Estimated by a model fitted to DFT

cubic Co2FeAl(110) on top of cubic MgAu(110); ML-r²SCAN+rVV10; W_sep 2.9 J/m2
hexagonal Mg(10-11) on top of tetragonal CuAl2(101); ML-r²SCAN+rVV10; W_sep 1.8 J/m2
cubic DyH2(110) on top of cubic Mo3Ge(100); ML-r²SCAN+rVV10; W_sep 2.6 J/m2
P63/mmc Sr(0001) on R-3m Cs2O(0001); ML-r²SCAN+rVV10 (remark: this method failed a lab check: work of separation); W_sep 0.2 J/m2
Pm-3m VTc(100) on Pm-3n Mo3Ge(100); ML-r²SCAN+rVV10; W_sep 5.2 J/m2
cubic ZrC(100) on top of cubic Ca3SnO(100); ML-r²SCAN+rVV10 (remark: this method failed a lab check: work of separation); W_sep 1.2 J/m2
Im-3m Na(100) on Cmcm NbB(001); ML-r²SCAN+rVV10; W_sep 1.3 J/m2
R-3m CaCN2(01-12) on P-3m1 Rb2PtC2(11-20); ML-r²SCAN+rVV10; W_sep 0.5 J/m2
monoclinic Ba2TiO4(10-1) on top of rhombohedral NdAlO3(11-20); ML-r²SCAN+rVV10; W_sep 1.7 J/m2
hexagonal Ti5Si3(10-11) on top of cubic ErMg(110); ML-r²SCAN+rVV10; W_sep 2.6 J/m2
cubic RuAl(100) on top of tetragonal InGaSb2(001) [zincblende (100)]; ML-r²SCAN+rVV10 (remark: this method failed a lab check: work of separation); W_sep 3.7 J/m2
P63/mmc Ru(10-10) on I-42d MgSiAs2(001); ML-r²SCAN+rVV10 (remark: this method failed a lab check: work of separation); W_sep 3.2 J/m2
cubic CuBr(100) on top of cubic ZnGa2O4(100); ML-r²SCAN+rVV10; W_sep 1.2 J/m2
hexagonal Zr3Al3C5(0001) on top of cubic PbSe(100); ML-r²SCAN+rVV10 (remark: this method failed a lab check: work of separation); W_sep 1.5 J/m2
Cmcm FeAl6(001) on Fm-3m InTe(111); ML-r²SCAN+rVV10; W_sep 1.3 J/m2
Pnma Ni2Si(001) on P41212 SiO2(001); ML-r²SCAN+rVV10 (remark: this method failed a lab check: work of separation); W_sep 2 J/m2